Surrogate-model predictions

formula & space group & system & theory & remark & result \\
\hline
wurtzite GaN & P63mc & P substituting for Ga immediately neighbouring an interstitial Li atom & surrogate HSE06 & shallow levels aren't counted & energy of the +3/+1 transition above the valence band top 2.27 eV \\
Al2O3 & C2/m & Ge migration by the interstitial mechanism, θ-phase, charge +2 & ML-HSE06 & - & long-range migration barrier 0.88 eV \\
zinc-blende GaAs & - & As on Ga's site next to W on Ga's site & ML-estimated HSE06 & shallow levels aren't counted & +2/+1 transition level relative to the CBM (downward) 0.84 eV \\
InGaZnO4 & P2/m & first-neighbour pair formed by Nb substituting for Zn and Sr occupying one Zn site, an ordered alloy & ML-HSE06 & shallow levels aren't counted & ε(+2/+1) referenced to the valence band edge 2.64 eV \\